Estimated by a model fitted to DFT

Crystal; Theory; Remark; W_sep [J/m²]
Sc(0001) on MgWO4(−111) (wolframite structure); ML-r2SCAN+rVV10; this method failed a lab check: a work of adhesion's change between two substrates; 3.11
Cd(0001) on top of α-MoB-structured WB(110); ML-r2SCAN+rVV10; this method has passed no lab check, and failed one on pairs that react; 1.72
BaNb4O6(001) [P4/mmm]/CuMnAs(001) [P4/nmm] interface; ML-r2SCAN+rVV10; -; 1.48
Pm-3m YbHg(110) on R-3m NaYS2(10-14); ML-r2SCAN+rVV10; this method failed a lab check: work of separation; 0.91
W(100) [Pm-3n]/Mo(100) [Im-3m] interface; ML-r2SCAN+rVV10; -; 5.84
ScRh3(100) [Pm-3m]/Pd4Se(100) [P-42_1c] interface; ML-r2SCAN+rVV10; -; 4.12
Zr(0001) [P6_3/mmc]/Pd3B(010) [Pnma] interface; ML-r2SCAN+rVV10; -; 4.23
Co2Si(101) [Pnma]/VB2(10-11) [P6/mmm] interface; ML-r2SCAN+rVV10; -; 4.45
LaSb(100) [Fm-3m]/Ti2GaC(10-10) [P6_3/mmc] interface; ML-r2SCAN+rVV10; -; 1.36
AlNbO4(110) [C2/m]/Cu2O(110) [Pn-3m] interface; ML-r2SCAN+rVV10; -; 1.1
C2/c BiO2(100) on C2/m AlNbO4(20-1); ML-r2SCAN+rVV10; -; 0.65
Ni(111) [Fm-3m]/CaGeN2(110) [I-42d] interface; ML-r2SCAN+rVV10; this method failed a lab check: work of separation; 2.08